# Properties predicted by machine learning for real and hypothetical materials (not first-principles results)

[ML-r2SCAN] Ga4IrMg5 [P4/mmm, No. 123]: unscreened plasma frequency = 7.7 eV
[ML-r2SCAN] PbPt3Sn5 [P4/nmm, No. 129]: unscreened plasma frequency = 4.9 eV
[ML-r2SCAN] Al10LaRh2 [Cmcm, No. 63]: unscreened plasma frequency = 2.7 eV
[ML-r2SCAN] Ge4In4MoSc3Zn4 [I-4m2, No. 119]: unscreened plasma frequency = 3.0 eV